PuNaF5 (Cc) by ML-r2SCAN meta-GGA => m_e* 22 m_e
monolayer SnSe on PtTe by ML-r2SCAN+rVV10 with HSE06 band edges (remark: this method failed a lab check) => electron barrier height 1.2 eV